Estimated by a model fitted to DFT

According to estimated r2SCAN+rVV10, the monoclinic LaTaO4(001)/orthorhombic CaSnO3(100) interface has an ideal work of separation (W_sep) of 1.6 J/m2. According to estimated r2SCAN+rVV10, Pt3Sn(111) on La-ended La2SiO5(010) (X1 oxyorthosilicate structure) (remark: this method failed a lab check: a work of adhesion's change between two substrates) has a separation work of 0.98 J/m2. According to estimated r2SCAN+rVV10, the body-centered cubic V(100)/orthorhombic CaAg(010) interface has an ideal work of separation (W_sep) of 1.96 J/m2. At the estimated r2SCAN+rVV10 level, P21/c Co2Al9(101) on P63/mmc Hf(10-11) shows an ideal work of separation (W_sep) of 3.77 J/m2. According to estimated r2SCAN+rVV10, the body-centered cubic Mo(111)/cubic PdCu3(100) interface has an ideal work of separation (W_sep) of 3.75 J/m2. At the estimated r2SCAN+rVV10 level, the scheelite-type CaZnF4(101)/orthorhombic YCuS2(100) interface shows an ideal work of separation (W_sep) of 1.18 J/m2. According to estimated r2SCAN+rVV10, the delafossite PtCoO2(0001)/hexagonal SrP(10-10) interface (remark: this method failed a lab check: work of separation) has an ideal work of separation (W_sep) of 3.7 J/m2. At the estimated r2SCAN+rVV10 level, the tetragonal FeNi(100)/orthorhombic AlGaN2(100) [wurtzite (11-20)] interface (remark: this method failed a lab check: work of separation) shows an ideal work of separation (W_sep) of 2.27 J/m2.